Surrogate-model predictions

{"compound": "zinc-blende ZnS", "space_group": "F-43m", "system": "nearest-neighbor pair of substitutional O on the S sublattice and Be at a Zn site", "method": "ML-HSE06", "binding energy of the complex formed via Be_Zn(0) + O_S(0) → Be_Zn–O_S(0) [eV]": 0.12}
{"compound": "polar orthorhombic HfO2", "system": "As_i in the +1 charge state", "method": "estimated HSE06", "hopping barrier for long-range diffusion [eV]": 1.48}
{"compound": "monoclinic ZrO2", "system": "Al on Zr's site next to Sn on Zr's site", "method": "ML-HSE06", "remark": "shallow levels aren't counted", "energy of the 0/-1 transition below the conduction band bottom [eV]": 4.28}
{"compound": "α-GaN", "system": "complex of an Y atom occupying a Ga site and a Ni interstitial", "method": "surrogate HSE06", "remark": "shallow levels aren't counted", "energy of the +1/0 transition above the valence band top [eV]": 1.87}
{"compound": "4H-SiC", "system": "interstitial Si as a nearest neighbour of Au at a site normally held by Si", "method": "ML-estimated HSE06", "reaction energy gain for Au_Si(-2) + Si_i(0) → Au_Si–Si_i(-2) [eV]": 2.94}
{"compound": "bulk hexagonal BN", "system": "nearest-neighbor pair of Mg replacing a B atom and C substituting for N", "method": "estimated HSE06", "remark": "shallow levels aren't counted", "ε(+2/+1) referenced to the valence band edge [eV]": 0.45}
{"compound": "zinc-blende SiGe", "system": "single Hf atom replacing Si and B at a site normally held by Si side by side, an ordered alloy", "method": "estimated HSE06", "binding energy (Fermi level at mid-gap) [eV]": 0.14}
{"compound": "rock-salt MgO", "system": "substitutional Al on the Mg site adjacent to the P-on-O substitution", "method": "ML-estimated HSE06", "reaction energy gain for Al_Mg(+1) + P_O(-1) → Al_Mg–P_O(0) [eV]": 1.03}